ML-r2SCAN meta-GGA predicts that monoclinic ordered La2TaIn1.5Ga1.5 [C2/m] has a mean sound speed of 2.3 km/s.

ML-r2SCAN meta-GGA gives SrLa3Ag2Pd6 [Pmc21] a mean sound speed of 1.9 km/s.

ML-r2SCAN+U predicts that trigonal LiBaFeF6 [P312] has a mean sound speed of 2.6 km/s.

ML-r2SCAN+rVV10 gives triclinic C16H12N2O3 [P-1] a mean sound speed of 2.2 km/s.

ML-r2SCAN meta-GGA gives monoclinic Rb4Cu4OCl10 [C2/c] a mean sound speed of 1.7 km/s.

ML-r2SCAN meta-GGA predicts that trigonal SrY3Mg8 [P3m1] has a mean sound speed of 3.4 km/s.

ML-r2SCAN+rVV10 gives triclinic C12H12P2O16Yb2 [P-1] a mean sound speed of 2.6 km/s.

ML-r2SCAN meta-GGA predicts that tetragonal Sc5Mg4Ba [P4/mmm] has a mean sound speed of 3.2 km/s.

ML-r2SCAN meta-GGA predicts that monoclinic V3Ga2Ge2Rh10 [C2/m] has a mean sound speed of 3.4 km/s.

ML-r2SCAN meta-GGA gives orthorhombic Sr4Hf2TiNi2Ge6Pd8 [Pbam] a mean sound speed of 2.6 km/s.

ML-r2SCAN meta-GGA gives hexagonal Ti2IrAl3 [P63/mmc] a mean sound speed of 4.2 km/s.

ML-r2SCAN meta-GGA gives cubic ScCr [Fd-3m] a mean sound speed of 3.2 km/s.

ML-r2SCAN meta-GGA predicts that tetragonal La2CoRh4P3 [P-4m2] has a mean sound speed of 3.2 km/s.

ML-r2SCAN meta-GGA predicts that K8Ta6O19 [I4/m] has a mean sound speed of 2.5 km/s.

ML-r2SCAN meta-GGA predicts that orthorhombic Ta6PtSb2 [C2221] has a mean sound speed of 2.5 km/s.

ML-r2SCAN meta-GGA gives monoclinic AgCa2IO6 [P21/c] a mean sound speed of 2.9 km/s.

ML-r2SCAN meta-GGA predicts that Cr8FeAs7PPt7 [P-62m] has a mean sound speed of 2.4 km/s.

ML-r2SCAN meta-GGA predicts that rhombohedral LaCuAsP [R3m] has a mean sound speed of 2.7 km/s.

ML-r2SCAN meta-GGA predicts that TiTa6C3S6 [C2/m] has a mean sound speed of 3.4 km/s.

ML-r2SCAN meta-GGA gives tetragonal Sr2Mg2As3Pd4Ru [P-4m2] a mean sound speed of 2.5 km/s.

ML-r2SCAN meta-GGA gives tetragonal YRuPtGe2 [I-4m2] a mean sound speed of 3.0 km/s.

ML-r2SCAN meta-GGA predicts that In4Ag2ZnAl [R-3m] has a mean sound speed of 1.6 km/s.

ML-r2SCAN meta-GGA gives orthorhombic YPd4Si2 [Pnma] a mean sound speed of 2.8 km/s.

ML-r2SCAN meta-GGA predicts that Ca2NiGa2 [Pmmm] has a mean sound speed of 2.7 km/s.